Rough figures, taken from calculations and perturbed at random

β-Ga2O3, vacancy-mediated Si_Ga (V_Ga partner) carrying total charge -2 by approximate r2SCAN (remark: r2SCAN's barrier changed by +0.40 eV from the smaller supercell to the larger, so it may not be converged in the cell's size) -> diffusion barrier (within the (1 0 0) plane) 2.87 eV